Surrogate-model predictions

ML-estimated r²SCAN+rVV10 predicts that a Li2O (111)/Sb2Te3 (0001) junction has a work of separation of 0.28 J/m².

ML-estimated r²SCAN+rVV10 predicts that a CoPt (001)/K2SO4 (001) junction (remark: this method failed a lab check: work of separation) has a work of separation of 0.16 J/m².

ML-estimated r²SCAN+rVV10 predicts that Cr (110) on top of Ta3N5 (011) (remark: this method failed its lab check) has a work of separation of 2.5 J/m².

ML-estimated r²SCAN+rVV10 predicts that a Ca (110)/Ba2PbO4 (001) junction (remark: this method failed a lab check: work of separation) has a work of separation of 1.92 J/m².

ML-estimated r²SCAN+rVV10 gives a Cu3Al (001)/Nb3Au (100) junction a work of separation of 3.51 J/m².

ML-estimated r²SCAN+rVV10 gives an AlP (110)/tetragonal BaTiO3 (100) junction a work of separation of 1.18 J/m².

ML-estimated r²SCAN+rVV10 gives a WS2 (0001)/MnO2 (110) junction a work of separation of 0.41 J/m².

ML-estimated r²SCAN+rVV10 predicts that a TbAs (100)/Ti3Al (0001) junction has a work of separation of 2.36 J/m².

ML-estimated r²SCAN+rVV10 gives a ZnSe (100)/Bi2In4S9 (100) junction a work of separation of 0.35 J/m².

ML-estimated r²SCAN+rVV10 predicts that a TiSi (001)/SrCaSi (100) junction (remark: this method failed a lab check: work of separation) has a work of separation of 1.09 J/m².

ML-estimated r²SCAN+rVV10 predicts that a Ni3Sn4 (20-1)/YVO4 (100) junction (remark: this method failed a lab check: work of separation) has a work of separation of 0.66 J/m².

ML-estimated r²SCAN+rVV10 gives a Mo (100)/Cu2HgSiTe4 (103) junction (remark: this method failed a lab check: work of separation) a work of separation of 3.33 J/m².

ML-estimated r²SCAN+rVV10 gives Fm-3m PtSn2(111) on C2/m TiO(20-1) a work of separation of 1.51 J/m².

ML-estimated r²SCAN+rVV10 gives a Pb (111)/Ni3N (11-21) junction a work of separation of 2.25 J/m².

ML-estimated r²SCAN+rVV10 predicts that Pt3Sn (111) on top of ReO3 (110) (remark: this method has passed no lab check, and failed one on pairs that react) has a work of separation of 0.55 J/m².

ML-estimated r²SCAN+rVV10 predicts that a NbIr3 (111)/Cu (111) junction has a work of separation of 4.01 J/m².